README: all listed values are machine-learned estimates of what the stated method would give and should not be cited as calculations or measurements. Some random noise has been added.

We report the ML-HSE06 association energy (energy released on pairing, with all species neutral) for interstitial Cu next to substitutional Ga on the Si site in 4H-SiC as 3.34 eV.
ML-HSE06 predicts the pairing energy (isolated neutral defects minus neutral pair, positive if bound) for GaSb (F-43m) with interstitial S sitting right next to As at a site normally held by Ga to be about 0.94 eV.
The ML-HSE06 number for the binding energy (energy released when two neutral defects form a neutral pair) of Si on the Se sublattice next to one Zr atom adsorbed on the sheet in monolayer MoSe2 is about 1.1 eV.
With the ML-HSE06 functional, the complex binding energy (sum of the two neutral formation energies minus that of the neutral pair) for Si at a site normally held by Se directly beside Sb occupying one Se site in ZnSe (F-43m) works out to 0.9 eV.
The pair binding energy (energy of the isolated neutral defects minus that of the neutral pair) that ML-HSE06 assigns to an extra B atom between lattice sites and Mo at an interstitial site side by side in ZrSiO4 (I41/amd) is about 1.7 eV.
With exchange and correlation described by ML-HSE06, the defect-defect binding energy for interstitial O and interstitial Zr on neighbouring sites in quartz-type GeO2 (remark: all defects neutral) is about 4.7 eV.
What does ML-HSE06 give for the pair dissociation energy (energy needed to split the neutral pair into isolated neutral defects) of an interstitial W atom and one Mo atom in an interstitial position in adjacent positions in the quartz-type GeO2 lattice? 1.15 eV.
The ML-HSE06 value of the neutral complex binding energy for a single Fe atom replacing Zr and the C-on-Si substitution side by side in ZrSiO4 (I41/amd) is 1.5 eV.
With the ML-HSE06 functional, the neutral-state binding energy for interstitial B paired with the Sb_Ca substitutional defect at nearest-neighbour distance in CaF2 works out to about 1.99 eV.
For reference, the ML-HSE06 pair binding energy (energy of the isolated neutral defects minus that of the neutral pair) for the 1NN complex of substitutional N on the S site with the Ca_W substitutional defect in monolayer WS2 is 0.8 eV.
